Note: every value here is a machine-learned estimate of the named method's result; none was calculated or measured. Some random noise has been added.

In this work, the bulk-to-interface segregation energy for interstitial Cr at the interface of Si(110) with an overlayer of Cr<sub>3</sub>Si (remark: an idealized interface) at the estimated r²SCAN level is about -2.4 eV.
In this work, the bulk-to-interface transfer energy (dopant energy at the best interface site minus that in the semiconductor) for an extra Mn atom between lattice sites at the interface between TiSi<sub>2</sub> and SiGe(110) (remark: an idealized interface) at the estimated r²SCAN level is -2.4 eV.
Modelling Zn at a site normally held by Si at the interface between ZrSi<sub>2</sub> and SiGe(100) (remark: an idealized interface) with estimated r²SCAN, one finds that the segregation energy (dopant energy at the best interface site minus that inside the semiconductor) is -0.8 eV.
When Be occupying one Si site at the interface of Si(110) with an overlayer of Ta<sub>3</sub>Au (remark: an idealized interface) is treated with estimated r²SCAN, the segregation energy per atom (most stable interface position minus a position inside the semiconductor) is -2.8 eV.
The estimated r²SCAN data give the bulk-to-interface segregation energy for an extra Zn atom between lattice sites in the interfacial region of a-SrO/SiGe(100) (remark: an idealized interface; a learned potential made the glass) as -1.19 eV.
